Values estimated by a neural network for possibly hypothetical materials:

Crystal  Space group  System  Method  Total energy change on exchanging the positions of two nearby atoms [eV]
In₉Al₃YCa₃  No. 115  aluminum–yttrium anti-site defect pair, charge: 0  ML-DFT-r2SCAN  0.83
SnCd₇Mg₂Se₈S₃  No. 2  tin–cadmium anti-site defect pair, charge: 0  ML-r2SCAN+rVV10  0.84
Cu₃Ni  No. 119  copper–nickel anti-site defect pair, charge: 0  ML-DFT-r2SCAN  -0.09
AlLiGe₂P₄  No. 82  lithium–phosphorus anti-site defect pair, charge: 0  ML-DFT-r2SCAN  2.24
Cu2HgSiS4  Pmn21  Cu and Hg on each other's sites, charge: 0  ML-DFT-r2SCAN  0.35
VBe₁₅S₁₆  No. 160  vanadium–beryllium anti-site defect pair, charge: 0  ML-DFT-r2SCAN  1.77
W₃RhCu₄Al₃Sc  No. 1  copper–rhodium anti-site defect pair, charge: 0  ML-DFT-r2SCAN  -0.16
ordered Cd₀.₅Zn₀.₅Sb₂  No. 19  antimony–zinc anti-site defect pair, charge: 0  ML-r2SCAN+rVV10  1.71
Ba4Sr6Mg3Sn5As2S20  Pmc21  Ba and As on each other's sites, charge: 0  ML-r2SCAN+rVV10  2.70
ordered YSe₀.₅S₀.₅  No. 160  sulfur–yttrium anti-site defect pair, charge: 0  ML-r2SCAN+rVV10  8.17
ZnB₂O₄  No. 74  boron–zinc anti-site defect pair, charge: 0  ML-DFT-r2SCAN  2.84
Co₃Zr₂Ge₂  No. 160  zirconium–cobalt anti-site defect pair, charge: 0  ML-DFT-r2SCAN  2.27